Learned estimates of DFT results for materials that may not exist.

1. amorphous 43.9La2O3–33.1TiO2–23SiO2 (mol%): ML-r2SCAN+rVV10 (remark: a learned potential made the glass) Young's modulus 85 GPa
2. Ge15Zr79Ag6 metallic glass: ML-r2SCAN+rVV10 (remark: a learned potential made the glass) Young's modulus 83 GPa